Approximate values from a learned model for possibly hypothetical materials

formula; space group; theory; predicted band gap E_g [eV]
Li2Na5Ge2O11; P312; ML-HSE; 3.12
La3Li3BNO6; Cm; ML-HSE; 3.54
Ga2AgLiSe4; I-4; ML-GW (G0W0@HSE06); 2.78
Li2O2; P321; ML-DD-r2SCANH with spin-orbit coupling; 7.55
Mo4Bi3In3Na6O24; Cm; ML-HSE; 3.72
CeFe2Br9; C2/c; ML-HSE; 2.29
Li7Bi12O24; P-1; ML-HSE; 0.62
TiTl2Br6; P21/c; ML-HSE; 2.36
ScLi5O4; Pbca; ML-HSE; 6.40
GaPHI; P3m1; ML-DD-RSH-CAM with spin-orbit coupling; 1.72
Ac2H2TeS; P-3m1; ML-HSE06 with spin-orbit coupling; 2.56
Ti3Ba4O10; I4/mmm; ML-G0W0 with spin-orbit coupling; 3.46